Surrogate-model predictions

Q: What does ML-hybrid DFT (HSE06) give for a Ni_i-C_i pair in cubic diamond (C)?
A: The binding energy Eb (C_i′ + Ni_i′ ⇌ (C_i–Ni_i)′′, energy released on pairing) is 2.98 eV.

Task: estimate the surrogate hybrid DFT (HSE06) result for a Ga_Si-Ba_Si pair in c-Si.
Answer: binding energy Eb (neutral pair from neutral constituents, energy released on pairing) 1.67 eV

Q: What does surrogate hybrid DFT (HSE06) give for Ge on Sn's site next to interstitial H in rutile SnO2 (space group P42/mnm)?
A: The binding energy Eb (Ge_Sn× + H_i• ⇌ (Ge_Sn–H_i)•, energy released on pairing) is 0.21 eV.

Q: What does ML-estimated hybrid DFT (HSE06) give for Bi on Si's site next to S on C's site in 3C-SiC (space group F-43m)?
A: The binding energy Eb (Bi_Si• + S_C•• + e⁻ ⇌ (Bi_Si–S_C)••, energy released on pairing) is -0.85 eV.

Task: estimate the surrogate hybrid DFT (HSE06) result for a Zr_Al-In_Al pair in wurtzite AlN.
Answer: binding energy Eb (Fermi level at the valence band maximum, energy released on pairing) -0.03 eV

Task: estimate the ML-predicted hybrid DFT (HSE06) result for a Be_i-Li_Zn pair in zinc blende ZnSe (space group F-43m).
Answer: binding energy Eb (Fermi level at the valence band maximum, energy released on pairing) 1.23 eV

Q: What does estimated hybrid DFT (HSE06) give for Ag on Si's site next to B on Ge's site in zinc-blende SiGe (space group F-43m) (an ordered alloy)?
A: The binding energy Eb (Fermi level at the conduction band minimum, energy released on pairing) is -0.35 eV.

Task: estimate the surrogate hybrid DFT (HSE06) result for a S_N-Hf_Si pair in β-Si3N4.
Answer: binding energy Eb (Hf_Si′′ + S_N′ ⇌ (Hf_Si–S_N)′′′, energy released on pairing) 0.38 eV